Estimates for ideal, clean interfaces

1. lithium (110)–niobium pentoxide (111) (B-type pentoxide type) interface: estimated r2SCAN+rVV10 (remark: this method failed a lab check: a work of adhesion's change between two substrates) work of separation (WoS) 2.18 J/m^2